Machine-learning estimates, not calculations

[estimated r²SCAN+rVV10] Re-terminated rhenium diboride-type ReB2 (0001)–Ba (110) interface (remark: this method has passed no lab check, and failed one on pairs that react): interface separation energy = 2.11 J m⁻²
[estimated r²SCAN+rVV10] P212121 ZnO2H2(001) on R32 Ga7Te10(01-12): work of separation per unit area = 0.68 J m⁻²
[estimated r²SCAN+rVV10] R-3m PdCoO2(01-12) on P4/nmm Ta2Se(001): work of separation per unit area = 0.65 J m⁻²
[estimated r²SCAN+rVV10] FeSe2 (101) [Pnnm] with a TaRu (111) [P4/mmm] overlayer (remark: this method failed a lab check: work of separation): work of separation per unit area = 2.7 J m⁻²